Surrogate-model predictions

According to surrogate r2SCAN+rVV10, I4₁md NbAs(001) on a P6₃/mcm Ti₅Si₃(101̄0) substrate has an ideal work of separation of 4.49 J/m².
According to surrogate r2SCAN+rVV10, Pm3̄m YbIn(111) on a Pm3̄m TbHg(111) substrate has an ideal work of separation of 2.81 J/m².
According to surrogate r2SCAN+rVV10, P6₃/mcm Hf₅Si₃(0001) on an Im3̄m Mo(111) substrate has an ideal work of separation of 5.28 J/m².
At the surrogate r2SCAN+rVV10 level, I4/mmm Ba₃In₂O₆(001) on an I4/mmm SnF₄(001) substrate shows an ideal work of separation of 0.41 J/m².
According to surrogate r2SCAN+rVV10, Fm3̄m SrF₂(110) on an I4̄2d ZnSnAs₂(100) substrate has an ideal work of separation of 0.55 J/m².
According to surrogate r2SCAN+rVV10, Fm3̄m Al(100) on a P6/mmm LaGa₂(101̄1) substrate has an ideal work of separation of 1.97 J/m².
At the surrogate r2SCAN+rVV10 level, Ima2 Ba2In2O5(100) on Pm-3m SrZrO3(110) shows an ideal work of separation of 2.1 J/m².
According to surrogate r2SCAN+rVV10, Im3̄m W(110) on a Fd3̄m Ti₂C(110) substrate has an ideal work of separation of 4.31 J/m².
According to surrogate r2SCAN+rVV10, P-421m BaSe3(100) on P63/mmc BN(0001) has an ideal work of separation of 0.23 J/m².
At the surrogate r2SCAN+rVV10 level, Pm3̄m VIr₃(111) on a R3̄m Ge₄As₂Te₇(0001) substrate (remark: this method failed a lab check: work of separation) shows an ideal work of separation of 1.84 J/m².
At the surrogate r2SCAN+rVV10 level, Fm3̄m Co₂MnSi(110) on a Pnma Cr₃C₂(100) substrate shows an ideal work of separation of 4.32 J/m².
According to surrogate r2SCAN+rVV10, R-3m NiCl2(0001) on P-3m1 Nd2O3(0001) has an ideal work of separation of 0.29 J/m².